Note: every value here is a machine-learned estimate of the named method's result; none was calculated or measured. Some random noise has been added.

System: a single Ta atom replacing Ge and an extra Mo atom between lattice sites on neighbouring sites in GeO2 (P42/mnm); functional: ML-predicted HSE06; defect binding energy (pair and separate parts all uncharged, positive means bound): 0.83 eV.
Here the pair binding energy (neutral charge states, negative if unbound) for the Ti interstitial and one Fe atom in an interstitial position on neighbouring sites in β-Si3N4 is given by ML-predicted HSE06 as 2.0 eV.
Turning to the Sc_i defect sitting between the amorphous Si0.7Ge0.3O2 film and the Si(001) surface (remark: an idealized interface; a learned potential made the glass), the ML-predicted r2SCAN minimum segregation energy (interface minus semiconductor interior, at the most favourable site) amounts to -4.45 eV.
The stepwise interstitial binding energy that ML-predicted HSE06 assigns to the complex formed when interstitial Li joins a monovacancy with one Zn substituted in its first shell in Si (remark: all defects neutral) is about 1.8 eV.
Here the segregation energy per dopant atom for Si on the Ge sublattice at the HfRh/Ge(001) interface (remark: an idealized interface) is given by ML-predicted r2SCAN as -0.3 eV.
The ML-predicted HSE06 result for the binding energy (separated minus paired, all defects neutral) of the nearest-neighbour pair of a single Bi atom replacing P and As substituting for Ga in GaP is about 0.9 eV.
In the case of Al at a site normally held by Ge at the junction of RhTe2 and Ge(110) (remark: an idealized interface), the segregation energy (energy change on moving the dopant from inside the semiconductor to its most stable interface site) from ML-predicted r2SCAN is -0.4 eV.
The value we adopt for the ML-predicted r2SCAN bulk-to-interface transfer energy (dopant energy at the best interface site minus that in the semiconductor) of a substitutional Ga atom at the boundary between Ge(001) and a film of Au (remark: an idealized interface) is about -0.3 eV.
ML-predicted r2SCAN | an interface holding 5.6e14 B atoms per square centimetre between Au(111) and rock salt-type TiN(001) (remark: not checked against measurements) | work of separation (relaxed, with the impurity staying on whichever surface gives the lower energy) | 1.6 J/m²
[ML-predicted HSE06] The binding energy (drop in energy from two distant neutral defects to one neutral pair) for a single Co atom replacing Si with P at a site normally held by Si as its nearest neighbour in Si is 1.7 eV.
The ML-predicted r2SCAN prediction for the segregation energy (energy change on moving the dopant from inside the semiconductor to its most stable interface site) of the amorphous AlLaO3/Ge(001) interface with a single C atom replacing Ge (remark: an idealized interface; a learned potential made the glass) is -0.9 eV.
Modelling an extra Au atom between lattice sites held at a monovacancy with four In substituted in its first shell in germanium with ML-predicted HSE06, one finds that the trap binding energy (last interstitial only, all species neutral, positive if trapped) is 2.34 eV.
Our ML-predicted HSE06 estimate of the neutral-pair binding energy (positive when the pair is more stable than its separate neutral parts) for the Ga-on-Mo substitution and one B atom in place of a host Mo atom in adjacent positions in the monolayer MoSe2 lattice is about 1.6 eV.
In the ML-predicted r2SCAN description of the Ru(0001)-on-Si-ended La2SiO5(010) (X1 oxyorthosilicate structure) interface carrying O at an areal density of 12.9 nm^-2 (remark: not checked against measurements), the work of separation (relaxed, with the impurity staying on whichever surface gives the lower energy) is 0.4 J/m².
